Estimated by a model fitted to DFT

ML-predicted HSE run on hexagonal boron nitride, vanadium interstitial defect next to a K interstitial defect (remark: shallow levels aren't counted) finished: (3+/2+) charge transition level above the VBM = 1.74 eV
estimated HSE06 run on 4H-SiC (space group P63mc), complex of fluorine on the carbon site and sulfur substituting for carbon finished: binding energy (positive if they attract) (between neutral defects) = 1.71 eV
ML-predicted HSE06 run on La2O3 (space group P-3m1), diffusing Sr interstitials [+2], hexagonal finished: migration barrier = 1.38 eV
estimated HSE06 run on SiGe, ordered as zinc blende (the real alloy is random), copper at a silicon site next to a phosphorus atom occupying a germanium site finished: neutral-state association energy = 1.8 eV
surrogate HSE06 run on α-Al2O3, Cd atom occupying an Al site paired with an Al interstitial finished: binding energy when E_F lies at the conduction band's bottom = 0.47 eV
ML-predicted HSE06 run on bulk 2H-WSe2, complex of a vacancy on the Se sublattice and Ge on the W sublattice at nearest-neighbour separation (remark: shallow levels aren't counted) finished: energy of the 0/-1 transition above the valence band top = 0.27 eV
ML-HSE06 run on β-Ga2O3, substitutional Be on the Ga site and La substituting for Ga side by side (remark: shallow levels aren't counted) finished: transition level for 0/-1 relative to the VBM = 1.41 eV
ML-estimated HSE06 run on monoclinic ZrO2, C on O's site next to interstitial Be finished: binding energy (attraction positive) for C_O(+4) + Be_i(+2) → C_O–Be_i(+6) = -0.73 eV
ML-estimated HSE06 run on polar orthorhombic HfO2, Se_O-Li_i pair (remark: shallow levels aren't counted) finished: distance of the +7/+5 level below the conduction band = 5.67 eV
ML-predicted HSE06 run on wurtzite ZnO (space group P63mc), C in place of one Zn atom beside Be replacing a Zn atom finished: charge-conserving binding energy for Be_Zn(0) + C_Zn(+2) → Be_Zn–C_Zn(+2) = 0.46 eV
ML-estimated HSE06 run on bulk 2H-WS2, La_W-Mo_W pair (remark: shallow levels aren't counted) finished: transition level above valence band (0/-1) = 0.34 eV
ML-r2SCAN run on rock-salt MgO, C in interstitial configuration carrying total charge -2 finished: migration enthalpy = 2.24 eV
ML-predicted HSE06 run on Si, Se_Si-V_Si pair, q = -1, diamond-cubic finished: long-range migration barrier = 1.8 eV
estimated r2SCAN run on cuprite Cu2O, interstitial Mo atom, q = +4 finished: migration barrier = 1.29 eV
surrogate r2SCAN run on MoS2 (space group P63/mmc), -1 state of interstitial H, bulk 2H finished: migration barrier = 0.53 eV
surrogate HSE06 run on wurtzite AlN (space group P63mc), Sn substituting for Al directly beside an interstitial Cl atom (remark: shallow levels aren't counted) finished: +1/0 charge-state transition energy above the VBM = 2.5 eV